Predictions of a model fitted to DFT for possibly hypothetical materials (not simulated directly)

ML-r2SCAN+rVV10 gives C22H14BrN3 (Cc) a minimum lattice thermal conductivity of 0.805 W/(m K). ML-r2SCAN gives LiFeSi2 (I-42m) (remark: probably metallic, and in good metals electrons carry most of the heat) a minimum lattice thermal conductivity of 1.60 W/(m K). ML-r2SCAN gives Ti2W11Al5 (No. 10) (remark: probably metallic, and in good metals electrons carry most of the heat) a minimum lattice thermal conductivity of 0.99 W/(m K). ML-r2SCAN predicts that LiCuAsO4 (No. 82) has a minimum lattice thermal conductivity of 1.15 W/(m K). ML-r2SCAN+rVV10 predicts that Ba2SnS4 (No. 62) has a minimum lattice thermal conductivity of 0.410 W/(m K). ML-r2SCAN predicts that Sr8Al3Ge4Pt2Rh6 (No. 15) (remark: probably metallic, and in good metals electrons carry most of the heat) has a minimum lattice thermal conductivity of 0.578 W/(m K). ML-r2SCAN gives Y4Mg5 (No. 139) (remark: probably metallic, and in good metals electrons carry most of the heat) a minimum lattice thermal conductivity of 0.604 W/(m K). ML-r2SCAN predicts that La8Rh5Cu (No. 82) (remark: probably metallic, and in good metals electrons carry most of the heat) has a minimum lattice thermal conductivity of 0.377 W/(m K). ML-r2SCAN gives RuSe2 (ruthenium diselenide) (No. 205) a minimum lattice thermal conductivity of 1.08 W/(m K). ML-r2SCAN gives Y8As3W3O8 (No. 35) (remark: probably metallic, and in good metals electrons carry most of the heat) a minimum lattice thermal conductivity of 0.96 W/(m K). ML-r2SCAN+rVV10 predicts that Sc2Ge2Se4S3 (No. 71) has a minimum lattice thermal conductivity of 0.564 W/(m K). ML-r2SCAN predicts that Sc2PtGe2 (No. 12) (remark: probably metallic, and in good metals electrons carry most of the heat) has a minimum lattice thermal conductivity of 0.798 W/(m K). ML-r2SCAN gives Hf3ZrSb3As (P3m1) (remark: probably metallic, and in good metals electrons carry most of the heat) a minimum lattice thermal conductivity of 0.641 W/(m K). ML-r2SCAN predicts that HfMgZr2V2Rh6 (No. 225) (remark: probably metallic, and in good metals electrons carry most of the heat) has a minimum lattice thermal conductivity of 0.83 W/(m K). ML-r2SCAN+U predicts that Zn3CdFe8O16 (No. 115) has a minimum lattice thermal conductivity of 1.59 W/(m K). ML-r2SCAN predicts that Sr3CaNi (No. 11) (remark: probably metallic, and in good metals electrons carry most of the heat) has a minimum lattice thermal conductivity of 0.293 W/(m K). ML-r2SCAN gives Ca3AgO6 (P2/m) a minimum lattice thermal conductivity of 1.26 W/(m K). ML-r2SCAN+rVV10 predicts that Ag4ZrTe4 (I-42m) has a minimum lattice thermal conductivity of 0.350 W/(m K). ML-r2SCAN+U gives Mg6CdO7 (R-3m) a minimum lattice thermal conductivity of 2.20 W/(m K). ML-r2SCAN+U gives AlCr2PdO6 (No. 146) a minimum lattice thermal conductivity of 2.05 W/(m K). ML-r2SCAN predicts that MgPSe (No. 29) has a minimum lattice thermal conductivity of 0.771 W/(m K). ML-r2SCAN+rVV10 predicts that Sn5Pb9Se17S (No. 164) has a minimum lattice thermal conductivity of 0.400 W/(m K). ML-r2SCAN gives SrAl3In6AgSe11 (No. 11) a minimum lattice thermal conductivity of 0.451 W/(m K). ML-r2SCAN gives La2Pd2GeSi (P3m1) (remark: probably metallic, and in good metals electrons carry most of the heat) a minimum lattice thermal conductivity of 0.565 W/(m K).